Calculated results with some random noise added

corundum (Al2O3), Mg–N defect pair (Mg_{Al}–N_{O}) / approximate HSE06 / association energy for Mg_{Al}^- + N_{O}^+ → (Mg_{Al}–N_{O})^0 (isolated defects minus complex) 0.76 eV
zinc-blende InP (F-43m), Mg on In's site next to Si on In's site / approximate HSE06 / association energy for Mg_{In}^- + Si_{In}^+ → (Mg_{In}–Si_{In})^0 (isolated defects minus complex) 0.34 eV